Estimates, from a fitted model

# ML-estimated tensile modulus [GPa]; ML-estimated melting temperature [K]; ML-estimated room-temperature thermal conductivity [W/(m K)]
Al5Mn4Rh is 193 1665 20.3
In0.8Pb0.2 (P63/mmc) is 17.9 397 35.1
Ta7Co6 (R-3m) is 275 1999 9.2
Co0.94Ni0.06 is 209 1650 89
Ga0.96Si0.04Pd is 148 1235 28.2
orthorhombic Ce0.85La0.15IrSb (No. 62) is 125 1825 1.44
cubic V3.04Al0.88Ti0.004Ta0.076 (No. 221) is 144 1724 9.8
ZrBe12 is 301 1961 57
AgCdAlSe3 is 46.4 1245 0.66
CeSi4 is 137 1499 16.7
InCo is 137 1304 25.4
HoTeAs is 108 1823 1.79
Li4InAg2 is 39.7 731 60
Cd3AsN is 88 1095 2.89
Co2O3 (Pna21) is 245 1589 11.2
Mn0.95Co0.05Ge is 165 1174 4.70
TbV2In is 109 1592 7.6
LaNi2.15Fe2.85 is 115 1381 16.5
TaTlO3 is 194 1669 3.76
Sr12Ca9Al3Ga10N5 is 68 1207 5.3
Ce0.32Nd0.68O1.875 is 177 2464 4.06
cubic Ta0.56Cr0.44Si (No. 225) is 289 1984 6.4
Cu0.8Ag0.2CdErSe3 is 56 1280 0.92
Ti0.11Nb0.89C is 494 3387 37.4
Ti(CuGe)2 is 160 1298 11.8
Ca2V8Ge15Fe8 is 208 1460 2.78
CoCu is 164 1378 106
La0.26Ho2.74NbO7 is 194 2328 0.92
B4In2W is 257 1704 23.2
Zr0.1445Nb0.0255Ta0.79V0.04C is 502 3533 24.1
Ta0.72Fe0.28 is 256 2073 15.9
GdC0.8178N0.0522 (Fm-3m) is 117 1911 3.93